{"formula": "Cu4Pd(101) surface", "sg": "#87", "xc": "ML-DFT (r2SCAN)", "WF [eV]": 4.49}
{"formula": "Na4BrCl3", "sg": "#86", "xc": "ML-DFT (r2SCAN)", "shear modulus μ [GPa]": 12.7}
{"formula": "BeSiB2As4", "sg": "I-4", "xc": "ML-DFT (r2SCAN)", "isotope-pure κ_ph at T = 300 K, averaged over directions (BTE, r2SCAN) [W m⁻¹ K⁻¹]": 158}
{"formula": "Hf5Al5Au6", "sg": "Amm2", "xc": "ML-DFT (r2SCAN)", "bulk modulus [GPa]": 148}
{"formula": "Mg2SbSO6", "sg": "R3", "case": "at 300 K", "xc": "ML-r2SCAN+U", "κ_L (isotopically pure) [W m⁻¹ K⁻¹]": 4.1}
{"formula": "Sr3Tc in contact with Al2O3", "xc": "ML-DFT (r2SCAN)", "remark": "a learned potential made the glass", "unrelaxed W_sep [J/m^2]": 2.44}
{"formula": "TiAl(101) on top of C(111) (diamond type)", "xc": "ML-r2SCAN+rVV10 with HSE06 band edges", "Φ_Bn [eV]": 3.94}
{"formula": "NaCaSrF6·H2O", "sg": "P21/c", "xc": "ML-hybrid DFT (HSE06)", "estimated bandgap [eV]": 7.54}
{"formula": "MgSc4Ta5N2O6", "sg": "#65", "xc": "ML-DFT (r2SCAN)", "heat of formation [eV atom⁻¹]": -2.35}
{"formula": "BiIn2AlS6", "sg": "#15", "xc": "ML-r2SCAN+rVV10", "CBM effective mass [m0]": 0.67}
{"formula": "K0.5Na0.5Nb0.5Sb0.5O3/BaTiO3 on La0.5Y0.5ScO3(001)", "xc": "an ML model of a dielectric-dependent hybrid + spin-orbit coupling", "remark": "this method failed a lab check", "conduction band step from K0.5Na0.5Nb0.5Sb0.5O3 to BaTiO3 [eV]": -0.68}
{"formula": "Cs2Pd(TeO3)Cl2", "sg": "P-1", "xc": "ML-r2SCAN+rVV10", "heat of formation [eV atom⁻¹]": -1.46}
{"formula": "amorphous Bi0.57P0.43Ox", "xc": "ML-DFT (r2SCAN)", "remark": "a learned potential made the glass", "static relative permittivity": 18.0}
{"formula": "YAsTe", "sg": "#62", "xc": "ML-r2SCAN+rVV10", "remark": "without LO-TO splitting", "highest optical phonon frequency at Γ [cm-1]": 218}
{"formula": "Sr10Ge5Ga14N5", "sg": "#12", "xc": "ML-hybrid DFT (HSE06)", "estimated bandgap [eV]": 0.00}
{"formula": "Dy2Co7B3", "sg": "#191", "xc": "ML-DFT (r2SCAN)", "intraband plasma frequency [eV]": 2.19}
{"formula": "TiSe–diamond(001) interface", "xc": "ML-DFT (r2SCAN)", "specific interfacial energy [J/m^2]": 3.92}
{"formula": "amorphous Ta0.45Al0.45Si0.1Ox", "xc": "ML-DFT (r2SCAN)", "remark": "a learned potential made the glass", "estimated E_gap (incl. tail states) [eV]": 3.78}
{"formula": "LuFeTiH7", "sg": "#12", "xc": "ML-r2SCAN+rVV10", "heat of formation [eV atom⁻¹]": -0.43}
{"formula": "GeSbTe3", "sg": "#148", "case": "point defect V_Te^0, Te-rich", "xc": "ML-r2SCAN+rVV10", "defect formation energy [eV]": 1.25}
{"formula": "VNb5C5", "sg": "C2/m", "case": "(010) surface", "xc": "ML-DFT (r2SCAN)", "surface formation energy [J/m^2]": 1.73}
{"formula": "monolayer PtTe2 on CuZn(110)", "xc": "ML-r2SCAN+rVV10 with HSE06 band edges", "remark": "this method failed a lab check", "Φ_Bn [eV]": 0.75}
{"formula": "Zn7Cd2CuO10(001) surface", "sg": "#119", "xc": "ML-DFT (r2SCAN)", "VBM depth below vacuum [eV]": 5.05}
{"formula": "Cd7Ni12WO32", "sg": "P1", "xc": "ML-r2SCAN+U", "estimated bandgap [eV]": 0.64}